# Predictions of a model fitted to DFT

With ML-DFT-r2SCAN, we obtain for U3SiN (space group Cmcm) a Pugh ratio (K/G) of 1.8.
Calculations on ordered K0.2Rb0.8Cl (space group Immm) with ML-r2SCAN+rVV10 shifted to the HSE06 gap yield an α_direct at λ = 589 nm of 0 per μm.
With ML-r2SCAN+rVV10, we obtain for ordered ZrCoTe0.75S2.25 (space group C2) a cohesive energy per atom of 5.1 eV/atom.
Calculations on CuMnGaS3 (space group P-421c) (temperature: 300 K) with ML-DFT-r2SCAN yield a κ_lat of 8 W/m-K.